amorphous Si-Sc-O (cation ratio Si:Sc = 96:4)
functional: ML-r2SCAN+rVV10
remark: a learned potential made the glass
formation energy: -3.00 eV per atom

amorphous Hf29.8Al6.1La2.3O40.8N21
functional: ML-r2SCAN+rVV10
remark: a learned potential made the glass
formation energy: -2.95 eV per atom